Surrogate-model predictions

At the surrogate r2SCAN+rVV10 level, P21/m TaSe3(001) on Fm-3m Co2FeAl(111) shows an interface separation energy of 2.4 J m-2.
According to surrogate r2SCAN+rVV10, the PaAs(100) [Fm-3m]/SrHg(111) [Pm-3m] interface has an interface separation energy of 1.15 J m-2.
At the surrogate r2SCAN+rVV10 level, the YbSi2(11-21) [P6/mmm]/LiF(100) [Fm-3m] interface (remark: this method failed a lab check: work of separation) shows an interface separation energy of 0.57 J m-2.
At the surrogate r2SCAN+rVV10 level, P42/mnm Ti2N(110) on R-3m RbTmS2(0001) (remark: this method failed a lab check: work of separation) shows an interface separation energy of 1.16 J m-2.
According to surrogate r2SCAN+rVV10, the ThP(100) [Fm-3m]/Sr2Nb2O7(010) [Cmc2_1] interface (remark: this method failed a lab check: work of separation) has an interface separation energy of 1.17 J m-2.
According to surrogate r2SCAN+rVV10, the ZrB2(10-11) [P6/mmm]/Ni3Sn4(20-1) [C2/m] interface has an interface separation energy of 2.58 J m-2.
According to surrogate r2SCAN+rVV10, the WTe2(001) [Pmn2_1]/Mo2C(101) [Pbcn] interface has an interface separation energy of 1.7 J m-2.
According to surrogate r2SCAN+rVV10, the CuAl(11-2) [C2/m]/V(100) [Im-3m] interface has an interface separation energy of 3.64 J m-2.
According to surrogate r2SCAN+rVV10, V(110) on MoSi2(101) (molybdenum disilicide structure) (remark: this method has passed no lab check, and failed one on pairs that react) has a work of interfacial separation per unit area of 4.59 J m-2.
At the surrogate r2SCAN+rVV10 level, the Ba2BiSbO6(0001) [R-3]/Ar(111) [Fm-3m] interface shows an interface separation energy of 0.18 J m-2.
According to surrogate r2SCAN+rVV10, the Dy(0001) [P6_3/mmc]/LuPO4(100) [I4_1/amd] interface (remark: this method failed a lab check: work of separation) has an interface separation energy of 1.32 J m-2.
At the surrogate r2SCAN+rVV10 level, the NbGa3(112) [I4/mmm]/YRh2(110) [Fd-3m] interface shows an interface separation energy of 3.28 J m-2.